According to ML-DFT-r2SCAN, yttrium ruthenium palladium silicide (YRuPdSi$_{2}$) (space group I-4m2, no. 119) has an interband contribution to ε$_{2}$ at 5 eV of 7.40.